1. La₈As₄S₂₀BrCl₃ (space group C2): ML-r2SCAN + SOC coefficient α of the SOC-induced valence-band spin splitting 0.070 eV Å
2. Rb₃Tl₂Cl₉ (space group P3̄m1): ML-r2SCAN + SOC coefficient α of the SOC-induced valence-band spin splitting 0.000 eV Å
3. Rb₂PaS₃ (space group C2/m): ML-r2SCAN + SOC coefficient α of the SOC-induced valence-band spin splitting 0.000 eV Å
4. AgGePS (space group Pca2₁): ML-r2SCAN + SOC coefficient α of the SOC-induced valence-band spin splitting 0.140 eV Å
5. RuP₂ (space group Pnnm): ML-r2SCAN + SOC coefficient α of the SOC-induced valence-band spin splitting 0.000 eV Å
6. HgIF (space group P2₁/m): ML-r2SCAN + SOC coefficient α of the SOC-induced valence-band spin splitting 0.000 eV Å
7. LaMgAlS₄ (space group Imma): ML-r2SCAN + SOC coefficient α of the SOC-induced valence-band spin splitting 0.000 eV Å
8. H6Ti2O7 (space group P21/c): ML-r2SCAN + SOC coefficient α of the SOC-induced valence-band spin splitting 0.000 eV Å
9. SrZr₂Te₆I₆Cl₆ (space group C2): ML-r2SCAN + SOC coefficient α of the SOC-induced valence-band spin splitting 0.215 eV Å
10. Sr₄Ga(CN₂)N₃ (space group P2₁/c): ML-r2SCAN + SOC coefficient α of the SOC-induced valence-band spin splitting 0.000 eV Å
11. RbK2Ag3As2 (space group R-3m): ML-r2SCAN + SOC coefficient α of the SOC-induced valence-band spin splitting 0.000 eV Å
12. ErYO₂(SeO₄) (space group Cc): ML-r2SCAN + SOC coefficient α of the SOC-induced valence-band spin splitting 0.071 eV Å
13. PtSeS (space group P3m1): ML-r2SCAN + SOC coefficient α of the SOC-induced valence-band spin splitting 0.375 eV Å
14. Fr₃S₄Cl (space group Imm2): ML-r2SCAN + SOC coefficient α of the SOC-induced valence-band spin splitting 0.073 eV Å
15. Ba₂Zn₂P₂O (space group P6₃/mmc): ML-r2SCAN + SOC coefficient α of the SOC-induced valence-band spin splitting 0.000 eV Å
16. SrS₂O₆F₂ (space group P3̄): ML-r2SCAN + SOC coefficient α of the SOC-induced valence-band spin splitting 0.000 eV Å